# Machine-learning estimates for materials that may not exist (not first-principles results)

[ML-DFT-HSE06] orthorhombic CrCuSSe₂Sr (#63), Li(Sr) center (remark: further charges may be stable): charge-state transition level (−1/0) under the CBM = 1.03 eV
[ML-r²SCAN+rVV10] KPbInCl6 (P-31c): effective mass of electrons in the (001) plane = 1.47 mₑ
[ML-DFT-r2SCAN] orthorhombic NiO₆PdPt₂ (#65): hole polaron effective mass = 1.51 mₑ
[ML-DFT-r2SCAN] orthorhombic B₂Co₂Sc (#70): lowest bulk plasmon energy = 16.4 eV
[ML-r²SCAN+U] CuInO3 (C2): net magnetization = 0.002 T
[ML-DFT-HSE06] triclinic Cu₃La₄Na₁₈O₃₀Y₈ (#1): estimated minimum direct band gap = 3.23 eV
[ML-DFT-r2SCAN] monoclinic CuP₃SiSn (#8): mass per unit volume = 4.19 g/cm^3
[ML-r²SCAN+U shifted to the HSE06 gap] PuNi2GeO6 (R3): birefringence Δn at 589 nm = 0.079